Estimates for ideal, clean interfaces

Q: What does ML-estimated r2SCAN+rVV10 give for a film of tetragonal AgInS₂(110) on cubic CrN(100)?
A: The work of separation W_sep is 0.86 J m⁻².